Machine-learning estimates, not calculations

With ML-estimated r2SCAN+rVV10, we obtain for Pm-3m TbMg(110) on top of Fm-3m ScS(100) an interfacial work of separation of 1.5 J/m².

With ML-estimated r2SCAN+rVV10, we obtain for Fm-3m LaMg3(110) on top of Fm-3m Ag(100) an interfacial work of separation of 2.03 J/m².

Calculations on Fm-3m Pt(111) on Fm-3m LiI(110) with ML-estimated r2SCAN+rVV10 (remark: this method failed a lab check: work of separation) yield an interfacial work of separation of 0.94 J/m².

With ML-estimated r2SCAN+rVV10, we obtain for Imm2 Cu2GeTe3(121) on top of P-31m SrSb2O6(11-20) (remark: this method failed a lab check: work of separation) an interfacial work of separation of 1.05 J/m².

With ML-estimated r2SCAN+rVV10, we obtain for Pbcn V2C(010) on top of P21/c Pt5Se4(001) an interfacial work of separation of 2.74 J/m².

Calculations on P63mc InN(0001)B on top of P42/nmc HfO2(101) with ML-estimated r2SCAN+rVV10 yield an interfacial work of separation of 2.73 J/m².

Calculations on P63/mmc Zn(0001) on top of P-3m1 SrMg2As2(0001) with ML-estimated r2SCAN+rVV10 (remark: this method failed a lab check: work of separation) yield an interfacial work of separation of 1.12 J/m².

Calculations on P4/mmm NbRu(101) on top of R3c LiTaO3(11-20) with ML-estimated r2SCAN+rVV10 (remark: this method failed a lab check: work of separation) yield an interfacial work of separation of 2.73 J/m².

With ML-estimated r2SCAN+rVV10, we obtain for Pnma BaCu2S2(100) on top of Fdd2 Au2O3(010) an interfacial work of separation of 2.61 J/m².

Calculations on Pm-3m ScPt(110) on Imma Ca3GeO(121) with ML-estimated r2SCAN+rVV10 (remark: this method failed a lab check: work of separation) yield an interfacial work of separation of 1.22 J/m².

Calculations on P-4m2 InGaSb2(100) [zincblende (110)] on top of F-43m YPtSb(100) with ML-estimated r2SCAN+rVV10 yield an interfacial work of separation of 1.11 J/m².

With ML-estimated r2SCAN+rVV10, we obtain for Pm-3m Ni3Si(111) on top of P6/mmm LaZn5(0001) an interfacial work of separation of 3.15 J/m².

Calculations on I41/a BaWO4(001) on R-3c Fe2O3(10-11) with ML-estimated r2SCAN+rVV10 yield an interfacial work of separation of 0.95 J/m².

Calculations on the interface between AgMg(110) and MoN(10−10) with ML-estimated r2SCAN+rVV10 (remark: this method has passed no lab check, and failed one on pairs that react) yield an interfacial work of separation of 2.02 J/m².

With ML-estimated r2SCAN+rVV10, we obtain for Fm-3m CsH(100) on top of Cmcm CaSO4(010) an interfacial work of separation of 0.35 J/m².

Calculations on I4/mcm Hf2Si(211) on top of Pm-3n V3Si(110) with ML-estimated r2SCAN+rVV10 yield an interfacial work of separation of 4.1 J/m².

Calculations on P6/mmm TaB2(0001) on top of Pnma Sr2Ge(100) with ML-estimated r2SCAN+rVV10 (remark: this method failed a lab check: work of separation) yield an interfacial work of separation of 1.67 J/m².

With ML-estimated r2SCAN+rVV10, we obtain for P4/nmm CaHBr(001) on top of Fm-3m HfO2(110) an interfacial work of separation of 0.33 J/m².

With ML-estimated r2SCAN+rVV10, we obtain for P63/mmc Er(0001) on top of P-62m TaN(10-11) an interfacial work of separation of 3.72 J/m².

Calculations on P4/nmm BiOBr(001) on top of Fm-3m Na2O(110) with ML-estimated r2SCAN+rVV10 yield an interfacial work of separation of 0.34 J/m².

Calculations on P-3m1 CaCd2As2(0001) on top of R3m MoS2(0001) with ML-estimated r2SCAN+rVV10 yield an interfacial work of separation of 0.48 J/m².

Calculations on Pm-3m LuPd(100) on P63/mmc AuSn(10-11) with ML-estimated r2SCAN+rVV10 yield an interfacial work of separation of 3.13 J/m².

With ML-estimated r2SCAN+rVV10, we obtain for Im-3m Mo(100) on top of P42/mnm RuIn3(001) (remark: this method failed a lab check: work of separation) an interfacial work of separation of 3.04 J/m².

With ML-estimated r2SCAN+rVV10, we obtain for Pnnm InS(010) on R-3m NaLuS2(0001) an interfacial work of separation of 0.46 J/m².

Calculations on Pnma BaBr2(001) on Pnna SnWO4(010) with ML-estimated r2SCAN+rVV10 yield an interfacial work of separation of 0.25 J/m².

Calculations on P63mc MoN(10-10) on top of P4/nmm PaAs2(001) with ML-estimated r2SCAN+rVV10 yield an interfacial work of separation of 2.1 J/m².

With ML-estimated r2SCAN+rVV10, we obtain for Pca21 ZrO2(100) on R-3m BaGeF6(10-10) an interfacial work of separation of 0.68 J/m².

Calculations on P-3m1 SrMg2Bi2(0001) on top of Immm RbO(011) with ML-estimated r2SCAN+rVV10 yield an interfacial work of separation of 0.44 J/m².

With ML-estimated r2SCAN+rVV10, we obtain for P-6m2 TaN(11-20) on top of P63/mmc SrAgP(0001) (remark: this method failed a lab check: work of separation) an interfacial work of separation of 2.21 J/m².

Calculations on P63/mmc NiAs(10-10) on top of Fm-3m KBr(100) with ML-estimated r2SCAN+rVV10 (remark: this method failed a lab check: work of separation) yield an interfacial work of separation of 0.24 J/m².

Calculations on Pm-3n Mo3Si(100) on top of Fm-3m K2PtCl6(100) with ML-estimated r2SCAN+rVV10 (remark: this method failed a lab check: work of separation) yield an interfacial work of separation of 1.66 J/m².

With ML-estimated r2SCAN+rVV10, we obtain for P-3m1 Pr2O2S(01-11) on top of Pnnm OsP2(001) an interfacial work of separation of 1.24 J/m².